Estimates, from a fitted model

For each compound: ML-estimated highest phonon frequency [meV]; ML-estimated compression modulus [GPa]; ML-estimated formation enthalpy [eV per atom]
Ba6SeS5, 24.6 46 -2.4
K2NaAl0.99Rh0.01F6, 72.7 51 -3.5
NdMnCl3, 33.9 39 -2.1
Ir0.83Si0.17O2, 107 300 -1.2
KAg3(RuO3)2, 81.4 110 -0.9
Ca2ScFeO5, 89.8 130 -3.0
K2NaFe0.99Cr0.01F6 (space group Fm-3m), 66.3 46 -2.9
NiSc2O4, 85.7 180 -3.1
Ba2Sr(CoO3)2, 79.7 110 -2.3
Sr6Mn5O15, 83.2 130 -2.6
AlScGe2O7, 123 160 -2.8
Ca2ZnP2, 40.2 59 -1.1
CsNPt2, 93.0 47 -0.04
K1.996Li0.004O2, 97.7 36 -1.3
Sr2MoO5, 110 70 -2.8
Tb2MnPtO6 (space group P21/c), 78.8 180 -2.6
SbTaF8, 93.4 16 -2.9
Rh3Ge5, 34.3 150 -0.46
TmPtP, 36.2 140 -1.4
NO4Tb, 167 90 -1.8
Ru2CoO6, 91.2 210 -1.1
Ba3H4Cl4, 148 30 -1.8
K2SrC2O6, 176 41 -2.2
Eu3Pd2Pb2F17, 73.7 60 -3.0
Sr0.3Ba0.7BeO2, 120 100 -3.1
In0.2Al0.8As, 46.4 71 -0.53
CaAlGeH, 150 49 -0.50
AgSrN, 65.6 69 -0.40
FI (space group Cmcm), 51.7 12 -0.9
Pb0.4Sn0.4In0.2Te0.7Bi0.3 (space group Fm-3m), 15.1 36 -0.29
RbKGe2O5, 116 44 -2.1
Al0.73Sn0.27, 34.7 64 0.01